Machine-learning estimates for known or invented materials:

alpha-Bi2Mo3O12, Al in an interstitial position (Al_i) by ML-r2SCAN, against HSE06's band edges => ionisation energy of the defect's deepest level with respect to the closer band edge 1.19 eV
lanthanum yttrium scandium sulfide (LaYSc6S12) (C2/m), O in an interstitial position (O_i) by ML-r2SCAN, against HSE06's band edges => ionisation energy of the defect's deepest level with respect to the closer band edge 0.68 eV
SiSeS (P2_1/c), Cl in an interstitial position (Cl_i) by ML-r2SCAN+rVV10, against HSE06's band edges => ionisation energy of the defect's deepest level with respect to the closer band edge 1.51 eV
InSiAs (Imm2), H in an interstitial position (H_i) by ML-r2SCAN+rVV10, against HSE06's band edges => ionisation energy of the defect's deepest level with respect to the closer band edge 0.410 eV
BeCN2 (I-42d), H in an interstitial position (H_i) by ML-r2SCAN, against HSE06's band edges => ionisation energy of the defect's deepest level with respect to the closer band edge 2.69 eV
Be2SiCN4 (Pc), F in an interstitial position (F_i) by ML-r2SCAN, against HSE06's band edges => ionisation energy of the defect's deepest level with respect to the closer band edge 2.59 eV
monoclinic GdNbO4, Cd in an interstitial position (Cd_i) by ML-r2SCAN, against HSE06's band edges => ionisation energy of the defect's deepest level with respect to the closer band edge 1.48 eV
Ba2Ni2Ge3O9 (R-3), vacant O site (Va_O) by ML-r2SCAN, against HSE06's band edges => ionisation energy of the defect's deepest level with respect to the closer band edge 1.58 eV
K6CdO4 (P63mc), N on O's site by ML-r2SCAN+rVV10, against HSE06's band edges => ionisation energy of the defect's deepest level with respect to the closer band edge 0.93 eV
lithium beryllium chloride (Li2BeCl4) (Pnma), H in an interstitial position (H_i) by ML-r2SCAN, against HSE06's band edges => ionisation energy of the defect's deepest level with respect to the closer band edge 3.55 eV
ordered Mg0.5Zn0.5Se0.5S0.5 (P3m1), substitutional Cu impurity at the Mg site (Cu_Mg) by ML-r2SCAN, against HSE06's band edges => ionisation energy of the defect's deepest level with respect to the closer band edge 1.41 eV
titanium oxide (TiO2) (Pbca), F in an interstitial position (F_i) by ML-r2SCAN, against HSE06's band edges => ionisation energy of the defect's deepest level with respect to the closer band edge 1.66 eV